Surrogate-model predictions

According to ML-r²SCAN, Sn migration by the vacancy mechanism in SiC (space group P63mc) (4H, on Si's site, paired with a vacancy of Si, charge +2) has a migration barrier of 6.66 eV. At the ML-estimated r²SCAN level, tellurium interstitial migration in trigonal silicon(IV) oxide (space group P3221, no. 154) (α-quartz, 2+ charge state) shows a migration barrier of 0.58 eV. At the surrogate r²SCAN level, Si migration by the interstitial mechanism in Al2O3 (space group R-3c) (corundum, charge +2) shows a migration barrier of 2.6 eV. At the surrogate HSE06 level, hafnium interstitial migration in gallium monophosphide (4+ charge state) shows a migration barrier of 2.05 eV. According to ML-predicted r²SCAN, beryllium interstitial migration in cubic boron nitride (space group F-43m, no. 216) (zinc-blende, 2+ charge state) has a migration barrier of 1.41 eV. At the estimated r²SCAN level, silicon interstitial migration in zinc telluride (neutral charge state) shows a migration barrier of 0.55 eV. According to ML-estimated HSE06, Ag migration by the interstitial mechanism in ZrO2 (space group P21/c) (monoclinic, charge 0) has a migration barrier of 1.72 eV. According to surrogate HSE06, diffusion of the C_{O}-V_{O} complex in tetragonal zirconium(IV) silicate (space group I41/amd, no. 141) (zircon-type, 2- charge state) has a migration barrier of 4.01 eV.